# Neural-network predictions for possibly hypothetical materials

Calculations on MgAl<sub>2</sub>B<sub>2</sub>Pd<sub>7</sub>Rh<sub>2</sub> (30-31) (space group P-6m2) with ML-DFT-r2SCAN yield a specific surface energy of 1.76 J m-2.

With ML-DFT-r2SCAN, we obtain for AlTi<sub>3</sub>V<sub>2</sub>N<sub>3</sub> (001) (space group P4/mmm) a specific surface energy of 1.49 J m-2.

Calculations on CsCo<sub>2</sub>Sb<sub>2</sub> (001) (space group I4/mmm) with ML-DFT-r2SCAN yield a specific surface energy of 0.31 J m-2.

With ML-DFT-r2SCAN, we obtain for U<sub>2</sub>Mn<sub>2</sub>C<sub>3</sub> (001) (space group C2/m) a specific surface energy of 1.77 J m-2.

With ML-DFT-r2SCAN, we obtain for SrLa<sub>2</sub>O<sub>4</sub> (013) (space group Pnma) a specific surface energy of 0.81 J m-2.

With ML-DFT-r2SCAN, we obtain for the (12-1) surface of Bi2TeSe3O11 (space group P-1) a specific surface energy of 0.29 J m-2.

With ML-DFT-r2SCAN, we obtain for Mn<sub>2</sub>Ti<sub>3</sub>N<sub>5</sub> (011) (space group Immm) a specific surface energy of 1.54 J m-2.

Calculations on Ba<sub>8</sub>Sb<sub>5</sub>S (110) (space group I-4) with ML-r2SCAN+rVV10 yield a specific surface energy of 0.59 J m-2.

Calculations on the (100) surface of Y2Mg6Zn5AgPd2 (space group P42/mnm) with ML-DFT-r2SCAN yield a specific surface energy of 1.09 J m-2.

Calculations on the (10-14) Cu3TbAu2As4 surface (space group R-3m) with ML-DFT-r2SCAN yield a specific surface energy of 0.49 J m-2.

With ML-DFT-r2SCAN, we obtain for the (10-11) surface of ZrTi35V4 (space group P-6m2) a specific surface energy of 2.03 J m-2.

Calculations on La<sub>3</sub>Mg<sub>2</sub>In (151) (space group Cmmm) with ML-DFT (LDA) yield a specific surface energy of 0.95 J m-2.

With ML-DFT-r2SCAN, we obtain for the (112) surface of V2Ir3Pd3Pt4 (space group Cmmm) a specific surface energy of 2.20 J m-2.

With ML-DFT-r2SCAN, we obtain for Ca<sub>2</sub>Fe<sub>20</sub>CoGe<sub>15</sub> (110) (space group P4mm) a specific surface energy of 1.28 J m-2.

Calculations on Mn<sub>2</sub>Lu<sub>2</sub>O<sub>3</sub> (100) (space group I4<sub>1</sub>/amd) with ML-DFT-r2SCAN yield a specific surface energy of 1.08 J m-2.

Calculations on ThIn<sub>3</sub> (116) (space group I4/mmm) with ML-r2SCAN+rVV10 yield a specific surface energy of 1.08 J m-2.